Estimates from a network trained on simulations for known or invented materials (not first-principles results).

With ML-DFT (r2SCAN), we obtain for monoclinic BaGeO2(SO4) in No. 14 (remark: without LO-TO splitting) a highest zone-center phonon of 1181 cm-1.